formula, functional, remark, Young's modulus of elasticity [GPa]
"AlSiZrOxNy glass (Al:Si:Zr = 76:13:11, O:N = 94:6)", ML-r²SCAN+rVV10, a learned potential made the glass, 148